Estimates, from a fitted model

# ML-estimated fundamental band gap [electron volts]; ML-estimated Debye temperature [kelvins]; ML-estimated melting temperature T_m [kelvin]; ML-estimated rigidity modulus [gigapascals]
Mg0.97Pr1.98S3.84Se0.16 is 2.65 290 1677 32
NaTbTe4 is 0.83 183 1186 17
Cu2GeTe2.66S0.34 is 0.46 218 876 21
RbBi2OS7 (C2/c) is 1.50 176 817 14
GdGa(SbO4)2 is 3.62 456 1724 74
Ge3InNaSe8 is 2.22 182 867 12
Ca2BeFe2O6 is 2.08 535 1700 65
CeC6N9 is 3.46 333 801 17
BaMgSO is 4.15 322 1724 36
Zn0.2Ga0.8Sb0.8Te0.2 is 0.91 259 1029 31
In0.2B0.8N (F-43m) is 4.32 925 1705 170
GaAgGe2.6Si0.4S8 is 2.85 253 1000 18
NdRbCd3S2O11 is 4.45 329 1372 30
LaBiSe2Br2 is 1.51 167 1089 15
Ge0.01Si0.99O2 (P42/mnm) is 8.64 1192 1749 230
Sr5P3F (P63/mcm) is 1.55 293 1750 30
Rb2MgCl4 (Pnma) is 7.51 212 837 10
Cs3Sb0.65Bi1.35Br9 is 2.43 124 951 7.3
Ba2.88Ca0.12SnO is 0.46 214 1499 25
Cu0.1Cs0.9N5.67 (Pm-3m) is 2.88 186 499 6.5
Li4PbSe3 is 1.85 245 1208 22
Ba2FeAsO6 is 2.20 393 1663 55
ordered GeSe1.5S1.5 is 2.08 185 648 10
Sm2SrTe5O14 is 3.62 273 1267 28
Cs6ScSb3 is 1.11 112 907 6.3
Hg0.3Zn0.7Te is 1.15 188 1226 20
Li0.34Ag0.66GaSe2 is 2.05 216 1091 18
Na2ZnO2 (Immm) is 3.36 413 1226 31
Sr0.15Yb2Cd0.85O4 (Fd-3m) is 4.01 364 2247 56
CsInTe0.8Se1.2 is 2.30 126 1007 8
GaSb0.61P0.39 is 1.17 321 1084 41
Sc0.88V0.12N0.91O0.09 is 1.37 740 2443 130